Predictions of a model fitted to DFT for materials that may not exist (not simulated directly)

tetragonal W2Ge(1 0 3) [I4/mmm, no. 139] by ML-r2SCAN meta-GGA => surface energy γ 1.97 J/m^2
Ge1−xSnx (x = 0.125)/Si1−xGex (x = 0.28125) heterojunction, coherently strained to (110)-oriented Si0.75Ge0.25 by ML-HSE06 with spin–orbit coupling (remark: this method failed a lab check) => valence band discontinuity ΔEv (positive if higher in Ge0.875Sn0.125) 1.04 eV
rhombohedral BiScTeSe2 [R3m, no. 160] by ML-HSE06+D3 => estimated electronic band gap 1.31 eV
cubic ordered Mg0.75Cd0.25S [P-43m, no. 215], Cd_Mg, at the chemical potential limit most favorable to the defect by ML-r2SCAN with HSE06 band edges (remark: further charges may be stable) => formation energy with the Fermi level at midgap 0.00 eV
Ag(001) on Al-ended LiAlO2(101) (γ-LiAlO2 structure) by ML-r2SCAN+rVV10 (remark: this method failed a lab check) => interfacial cleavage energy 0.97 J/m^2
monoclinic LiTl(NO3)2(2 2 -1) [C2/c, no. 15], from the bulk band edges by ML-r2SCAN+U => VBM depth below vacuum 7.16 eV
monoclinic C2H14B2N2 [P2_1/c, no. 14] by ML-r2SCAN+rVV10 => elastic shear modulus 5.9 GPa
orthorhombic CdAl2Se4(0 1 1) [Cccm, no. 66], from the bulk band edges by ML-r2SCAN+rVV10 => VBM depth below vacuum 6.63 eV
cubic Bi2MgS4 [Fd-3m, no. 227] by ML-r2SCAN+rVV10 => effective mass of electrons 0.36 m₀
rhombohedral Li13Zn4N7 [R3m, no. 160] by ML-r2SCAN meta-GGA => elastic shear modulus 63 GPa
V2Pd6Al [Fmmm], Pd migration by the vacancy mechanism, path: the easiest by ML-r2SCAN on a learned potential's paths => barrier height for migration 0.92 eV
amorphous Si69La28Ti3 oxide by ML-HSE06 hybrid DFT (remark: a learned potential made the glass) => estimated Eg (with band tails) 5.43 eV
orthorhombic CuPdO2 [Fmmm, no. 69] by ML-r2SCAN+U => effective mass of electrons 1.75 m₀
orthorhombic HoCuS2(1 0 0) [Pnma, no. 62] by ML-r2SCAN meta-GGA (remark: 4f levels left out) => VBM depth below vacuum 5.67 eV
cubic ordered ZnSe0.875S0.125 [F-43m, no. 216], Ni_Zn, at the chemical potential limit most favorable to the defect by ML-r2SCAN with HSE06 band edges (remark: further charges may be stable) => formation energy with the Fermi level at midgap 0.43 eV
rhombohedral KCuBiSbO6 [R-3, no. 148], F_O, at the chemical potential limit most favorable to the defect by ML-r2SCAN with HSE06 band edges (remark: further charges may be stable) => formation energy with the Fermi level at midgap 0.36 eV
tetragonal MgVGe(0 0 1) [P4/nmm, no. 129] by an ML model of the study of adsorption in HSE06 (starting from r2SCAN's structures) => DFT-HSE06 adsorption energy of atomic oxygen -0.39 eV
triclinic Li2F2N8·2H2O [P-1, no. 2] by ML-r2SCAN and r2SCAN+rVV10 => high-frequency dielectric constant ε∞ 2.36
orthorhombic La5Sn2C2 [Pbam, no. 55] by ML-r2SCAN meta-GGA => ΔHf -0.67 eV per atom
trigonal InTi2N3 [P-3m1, no. 164] by ML-r2SCAN, quasi-harmonic to first order => direction-averaged linear expansion coefficient αL(300 K) computed with the r2SCAN functional 11.7 ppm/°C
monoclinic Si3HP2 [C2/m, no. 12] by ML-r2SCAN+rVV10, quasi-harmonic to first order => direction-averaged linear expansion coefficient αL(300 K) computed with the r2SCAN functional 8.3 ppm/°C
Li5Ba6Cu5SrGe4Si2S24 [P1] by ML-r2SCAN meta-GGA => elastic shear modulus 24.1 GPa
a-SiO2/a-HfO2 interface with In–Nd oxide interlayer (cation ratio 50:50) by ML-r2SCAN meta-GGA (remark: a learned potential made the glass; this method failed a lab check; the HfO2 is largely crystalline) => shift in threshold voltage -0.383 V
tetragonal Zr5Co3C [P4/mmm, no. 123] by ML-r2SCAN meta-GGA => incompressibility 138 GPa
tetragonal K2UO4 [I4/mmm, no. 139], Nb_U, at the chemical potential limit most favorable to the defect by ML-r2SCAN with HSE06 band edges (remark: further charges may be stable) => formation energy with the Fermi level at midgap 1.62 eV
orthorhombic Sr2GaAlSe5 [Cmc2_1, no. 36], Ge_Al by ML-HSE06 hybrid DFT (remark: further charges may be stable) => (0/−1) charge transition level above the VBM 1.22 eV
tetragonal CdIn2GeAs4 [I-42m, no. 121], Tb_Cd by ML-HSE06 hybrid DFT (remark: further charges may be stable; 4f levels left out) => (+1/0) charge transition level above the VBM 0.46 eV
Pd2Au5In [Pbam] by ML-r2SCAN meta-GGA => estimated electronic band gap 0.00 eV
rhombohedral RbMg4N3(10-14) [R-3m, no. 166] by ML-r2SCAN+rVV10 => surface energy γ 0.77 J/m^2
orthorhombic Co26Zn8N9(0 1 1) [Amm2, no. 38] by ML-r2SCAN meta-GGA => *COOH adsorption energy ΔE from r2SCAN -1.55 eV
La0.7Y0.3Ox glass by ML-r2SCAN+rVV10 (remark: a learned potential made the glass) => modulus of elasticity 83 GPa
monoclinic TiS2 [C2/c, no. 15], for T = 300 K by ML-r2SCAN meta-GGA => lattice thermal conductivity without isotope scattering 5.7 W/(m K)